Surrogate-model predictions

ML-PBEsol+U run on BaV3O8 (P21/m) finished: static ε_r = 18
ML-r2SCAN+rVV10 and HSE06 run on LaGdI3N (P-1) finished: static ε_r = 11
ML-r2SCAN run on SrAg2SiSeS3 (P1) finished: static ε_r = 13
ML-r2SCAN run on Be5CO5 (Imm2) finished: static ε_r = 7